# Machine-learning estimates for materials that may not exist

With ML-r²SCAN+rVV10, we obtain for a (101)-oriented surface of ScIBr [P21/m] a surface energy of 0.17 J/m².

With ML-r²SCAN+rVV10 with HSE06 band edges, we obtain for Pm-3m KZnF3(100) on I-42d CuInSe2(101) a valence offset (film less substrate) of -3.07 eV.

With ML-r²SCAN+U, we obtain for NiFeScO4 [Imma] an electron effective mass of 6.9 electron masses.

With ML-r2SCAN meta-GGA, we obtain for an amorphous SiO2/HfO2 gate stack with 75% Li–25% V oxide dipole layer (remark: a learned potential made the glass; this method failed a lab check; the HfO2 is largely crystalline) a threshold shift of -0.825 V.

With ML-r2SCAN meta-GGA, we obtain for Au2NiIr [P4mm] a bulk modulus of 193 GPa.

With ML-r2SCAN meta-GGA, we obtain for Nb2TaWB4 [Pmn21] a formation energy of -0.74 eV per atom.

With ML-r²SCAN+rVV10 with HSE06 band edges, we obtain for Ta(110) on matlockite-type LaOBr(001) an electron barrier of 1.22 eV.

Calculations on amorphous Ta87Co13 oxide with ML-r²SCAN+rVV10 (remark: a learned potential made the glass) yield a formation energy of -2.94 eV/atom.